indium gallium phosphide InGaP$_2$ (#115), Mg dopant on a Ga site (MgGa), in the growth that favours it most / ML-r2SCAN with HSE06 band edges (remark: further charges may be stable) / formation energy at the VBM for charge state -1 1.06 eV
BaGe2 (Pnma), B on Ge's site, in the growth that favours it most / ML-r2SCAN with HSE06 band edges (remark: further charges may be stable) / formation energy at the VBM for charge state -1 2.73 eV